amorphous As0.28Te0.22Se0.5; ML-r²SCAN with HSE06's shift (remark: a learned potential made the glass; this method failed a lab check); estimated Tauc gap: 1.1 eV
amorphous Ge0.39Zn0.39Zr0.11Ga0.11O1.555; ML-r²SCAN with HSE06's shift (remark: a learned potential made the glass; this method failed a lab check); estimated Tauc gap: 3.8 eV
amorphous Si0.93Lu0.07O1.96; ML-r²SCAN with HSE06's shift (remark: a learned potential made the glass; this method failed a lab check); estimated Tauc gap: 7.1 eV
amorphous Si0.03S0.97; ML-r²SCAN with HSE06's shift (remark: a learned potential made the glass; this method failed a lab check); estimated Tauc gap: 2.6 eV